Properties predicted by machine learning for materials that may not exist (not simulated directly).

[ML-r2SCAN+rVV10 shifted to the HSE06 gap] hafnium tungsten oxide (HfW2O8) in P-3m1: nc(589 nm) = 1.97
[ML-r2SCAN+rVV10 shifted to the HSE06 gap] Te5Se8 in Pnma: nc(589 nm) = 4.78
[ML-r2SCAN+rVV10 shifted to the HSE06 gap] Si4H3AgI2N2 in P212121: nc(589 nm) = 2.28
[ML-r2SCAN shifted to the HSE06 gap] cerium gallium sulfide (Ce3GaS6) in P21212: nc(589 nm) = 2.67